Estimates for ideal, clean interfaces

Ti₂O (0001)/Yb (110) by ML-estimated r2SCAN+rVV10 → interfacial work of separation 2.4 J m-2